Predictions of a model fitted to DFT (not simulated directly):

crystal & method & remark & electron barrier [eV] \\
\hline
HfW$_{2}$ in contact with In$_{2}$AsP (110) & ML-r2SCAN with HSE06 band edges & this method failed a lab check & -0.1 \\